Neural-network predictions for materials that may not exist:

[ML-DFT (r2SCAN)] glassy 45ZnO–24MgO–24GeO2–7SnO2 (mol%) (remark: a learned potential made the glass): static dielectric constant = 11.3
[ML-DFT (r2SCAN)] glassy 59Al2O3–26B2O3–15P2O5 (mol%) (remark: a learned potential made the glass): static dielectric constant = 5.95
[ML-DFT (r2SCAN)] amorphous Si81Ag19 oxide (remark: a learned potential made the glass): static dielectric constant = 5.24
[ML-DFT (r2SCAN)] glassy Si0.56Al0.3P0.14O0.98N0.627 (remark: a learned potential made the glass): static dielectric constant = 6.79
[ML-DFT (r2SCAN)] glassy 48.4Al2O3–43.8TiO2–7.8Nb2O5 (mol%) (remark: a learned potential made the glass): static dielectric constant = 14.7
[ML-DFT (r2SCAN)] amorphous Ag84Ga16 oxide (remark: a learned potential made the glass): static dielectric constant = 16.7
[ML-DFT (r2SCAN)] glassy Nb0.73Hf0.27O1.932N0.289 (remark: a learned potential made the glass): static dielectric constant = 24.3
[ML-DFT (r2SCAN)] amorphous As18Ge21Se52Te9 (remark: a learned potential made the glass): static dielectric constant = 10.8
[ML-DFT (r2SCAN)] amorphous Ge32Se25S28Te15 (remark: a learned potential made the glass): static dielectric constant = 9.5
[ML-DFT (r2SCAN)] glassy 72TiO2–28GeO2 (mol%) (remark: a learned potential made the glass): static dielectric constant = 19.4
[ML-DFT (r2SCAN)] amorphous Ge31Si7Se62 (remark: a learned potential made the glass): static dielectric constant = 10.4
[ML-DFT (r2SCAN)] glassy 48.2HfO2–17.6Ta2O5–34.1SrO (mol%) (remark: a learned potential made the glass): static dielectric constant = 16.2